Machine-learning estimates for known or invented materials (not first-principles results)

We ran ML-DFT (r2SCAN) on Ba3Al2Sn2 (P4mm) and found that its imaginary part of the dielectric constant due to interband transitions at 1.25 eV is 14.

When Sr2GaS4 (P21/m) is calculated with ML-r2SCAN+rVV10, the imaginary part of the dielectric constant due to interband transitions at 1.25 eV is 0.25.